# Properties predicted by machine learning for possibly hypothetical materials (not simulated directly)

According to ML-HSE06 hybrid DFT, BeO4Zn3 (I-42m) has an electronic dielectric constant of 3.6.
At the ML-HSEsol level, MgHgTe2 (I-42d) shows an electronic dielectric constant of 7.2.